Surrogate-model predictions

ML-estimated r2SCAN+rVV10 predicts that cubic YP(100) on top of cubic Cu3TaS4(100) (remark: this method failed a lab check: work of separation) has a work of separation of 1.14 J/m². ML-estimated r2SCAN+rVV10 gives P-31c Ti6O(0001) on Pmmn Cu3Al(100) a work of separation of 3.98 J/m². ML-estimated r2SCAN+rVV10 gives hexagonal Zr(0001) on top of zircon-type NbBO4(100) (remark: this method failed a lab check: work of separation) a work of separation of 3.46 J/m². ML-estimated r2SCAN+rVV10 gives rhombohedral RbLaO2(0001) on top of orthorhombic GeS(100) a work of separation of 0.21 J/m².